Machine-learning estimates, not calculations

* Nb (110)/Cu2ZnGeS4 (001) interface: ML-r2SCAN+rVV10 (remark: this method failed a lab check: work of separation) work of separation (WoS) 2.99 J m⁻²
* PbTe (100)/InGaAs2 (100) [zincblende (110)] interface: ML-r2SCAN+rVV10 work of separation (WoS) 0.44 J m⁻²
* TmIn3 (110)/ScPt3 (110) interface: ML-r2SCAN+rVV10 work of separation (WoS) 3.7 J m⁻²
* P21/c LaTaO4(100) on P31c Si3N4(10-10): ML-r2SCAN+rVV10 work of separation (WoS) 2.27 J m⁻²
* Ti (0001)/ScPtSb (110) interface: ML-r2SCAN+rVV10 (remark: this method failed a lab check: work of separation) work of separation (WoS) 3.11 J m⁻²
* I-42d MgGeAs2(100) on C2/m Al2O3(100): ML-r2SCAN+rVV10 work of separation (WoS) 0.48 J m⁻²
* RhSi (111)/Au (111) interface: ML-r2SCAN+rVV10 work of separation (WoS) 2.59 J m⁻²
* KTaO3 (110)/Sb2S3 (100) interface: ML-r2SCAN+rVV10 work of separation (WoS) 0.55 J m⁻²
* InSb (100)/CaS (100) interface: ML-r2SCAN+rVV10 work of separation (WoS) 0.43 J m⁻²
* TaMoN (001)/BaF2 (111) interface: ML-r2SCAN+rVV10 (remark: this method failed a lab check: work of separation) work of separation (WoS) 0.87 J m⁻²
* Hf (0001)/Nb6C5 (021) interface: ML-r2SCAN+rVV10 work of separation (WoS) 4.73 J m⁻²
* Fd-3m LiZn(111) on P6/mmm TaB2(10-11): ML-r2SCAN+rVV10 work of separation (WoS) 1.91 J m⁻²
* Pnma PtSi(011) on P4/mmm CoPt(100): ML-r2SCAN+rVV10 work of separation (WoS) 3.43 J m⁻²
* Fm-3m BaO(100) on P21/m ZrSe3(001): ML-r2SCAN+rVV10 work of separation (WoS) 0.44 J m⁻²
* TiH2 (101)/Sn (100) interface: ML-r2SCAN+rVV10 work of separation (WoS) 1.29 J m⁻²
* P63mc GaN(11-20) on Pnma K2SO4(100): ML-r2SCAN+rVV10 work of separation (WoS) 0.58 J m⁻²
* Zn (0001) on a B-terminated TiB2 (0001) substrate: ML-r2SCAN+rVV10 (remark: this method has passed no lab check, and failed one on pairs that react) interfacial cleavage energy 2.53 J m⁻²
* K3AuO (110)/Ba3SiO5 (112) interface: ML-r2SCAN+rVV10 work of separation (WoS) 1.24 J m⁻²
* Pnma IrSi(011) on Pm-3m CoAl(100): ML-r2SCAN+rVV10 work of separation (WoS) 4.64 J m⁻²
* HfTe2 (0001)/Ta3N5 (001) interface: ML-r2SCAN+rVV10 (remark: this method failed a lab check: work of separation) work of separation (WoS) 0.6 J m⁻²
* Ir2P (100)/VP (10-10) interface: ML-r2SCAN+rVV10 work of separation (WoS) 4.55 J m⁻²
* GdScO3 (001)/RuP2 (001) interface: ML-r2SCAN+rVV10 work of separation (WoS) 1.8 J m⁻²
* ZrGe (010)/LaRu2 (100) interface: ML-r2SCAN+rVV10 work of separation (WoS) 3 J m⁻²
* K (110) on a La2SiO5 (100) substrate: ML-r2SCAN+rVV10 (remark: this method failed a lab check: a work of adhesion's change between two substrates) interfacial cleavage energy 0.56 J m⁻²
* Cd (0001) on a NbC (001) substrate: ML-r2SCAN+rVV10 (remark: this method has passed no lab check, and failed one on pairs that react) interfacial cleavage energy 1.1 J m⁻²
* cubic ZrO2 (111)/cubic C (110) interface: ML-r2SCAN+rVV10 work of separation (WoS) 1.49 J m⁻²
* RuAl (111)/V6Si5 (011) interface: ML-r2SCAN+rVV10 work of separation (WoS) 5.19 J m⁻²
* Fm-3m Al(110) on R-3m BaTiF6(11-20): ML-r2SCAN+rVV10 (remark: this method failed a lab check: work of separation) work of separation (WoS) 0.47 J m⁻²
* MgAl2Se4 (0001)/LaNbO4 (22-1) interface: ML-r2SCAN+rVV10 work of separation (WoS) 0.58 J m⁻²
* Fm-3m SnTe(111) on P-3m1 TiS2(0001): ML-r2SCAN+rVV10 work of separation (WoS) 0.45 J m⁻²
* HoHg (100)/CaMoO4 (001) interface: ML-r2SCAN+rVV10 (remark: this method failed a lab check: work of separation) work of separation (WoS) 2.76 J m⁻²
* Pm-3m ScAl3(100) on C2/m Al2O3(100): ML-r2SCAN+rVV10 (remark: this method failed a lab check: work of separation) work of separation (WoS) 0.71 J m⁻²